Rough figures, taken from calculations and perturbed at random

| Crystal | Space group | Case | Theory | Remark | Result |
|---|---|---|---|---|---|
| 4H-SiC | - | H_i-O_i pair | approximate hybrid DFT (HSE06) | - | pair binding energy for H_i′ + O_i^{×} ⇌ (H_i–O_i)′ (> 0 is attractive) 0.42 eV |
| monoclinic HfO2 | P21/c, No. 14 | C_O-Y_Hf pair | approximate hybrid DFT (HSE06) | - | pair binding energy for Fermi energy at the conduction band edge (> 0 is attractive) -0.87 eV |
| α-Al2O3 | - | Ca_Al-La_Al pair | approximate hybrid DFT (HSE06) | the host may rearrange around Ca_Al–La_Al(+1) | (+/0) defect level above the top of the valence band 0.29 eV |
| wurtzite GaN | P63mc | In on Ga's site next to Li on Ga's site | approximate hybrid DFT (HSE06) | - | pair binding energy for Fermi energy at the valence band edge (> 0 is attractive) -0.07 eV |
| diamond-cubic Si | - | Bi–vacancy pair moving on the Si sublattice, 1- charge state, unpaired electrons: 2 | approximate DFT (r2SCAN) | If the spin changes on the way, to 0 unpaired electrons, the barrier in r2SCAN could be as low as 1.65 eV; If the spin changes on the way, to 0 unpaired electrons, the barrier in HSE06 could be as low as 1.52 eV | migration barrier in all three dimensions 2.2 eV |
| wurtzite AlN | P63mc, No. 186 | Be_Al-Ga_Al pair | approximate hybrid DFT (HSE06) | - | (0/-) defect level above the top of the valence band 0.4 eV |